crystal & space group & case & method & remark & result \\
\hline
Cmc21 WP2(010) on P63/mmc SrAgP(10-12) & - & - & ML-r2SCAN+rVV10 & this method failed a lab check & W$_{sep}$ 1.3 J m⁻² \\
Sr3In2P4 & C2/c & In on P's site & ML-HSE06 & further charges may be stable & charge-state transition level (0/-1) referenced to the VBM 0.8 eV \\
Pm$\bar{3}$m FeCo(110)/P6$_{3}$mc ZnO(11$\bar{2}$0) & - & - & ML-r2SCAN+rVV10 with HSE06 band edges & this method failed a lab check & n-SBH 0.1 eV \\
Zr$_{0.63}$Al$_{0.37}$O$_{x}$N$_{y}$ glass (N/(N+O) = 0.7) & - & - & ML-r2SCAN+rVV10 & a learned potential made the glass & E 160 GPa \\